# Neural-network predictions for materials that may not exist (not first-principles results)

With ML-DFT-LDA, we obtain for the (131) surface of Hf2CuGe4 (Cmcm, No. 63) a surface energy of 1.72 J/m2. Calculations on the (0001) surface of Sc10Si7 (P-31m) with ML-r2SCAN meta-GGA yield a surface energy of 1.29 J/m2. With ML-r2SCAN meta-GGA, we obtain for the (301) surface of CaPt8 (I4/mmm) a surface energy of 1.47 J/m2. With ML-r2SCAN meta-GGA, we obtain for the (10-11) surface of Ir3Sn2 (P-3m1, No. 164) a surface energy of 1.36 J/m2.